Surrogate-model predictions

Within ML-predicted r2SCAN+rVV10, an orthorhombic TiGe2(010)/rhombohedral YI3(0001) stack (remark: this method failed a lab check: work of separation) is found to have a work of separation of 0.27 J/m².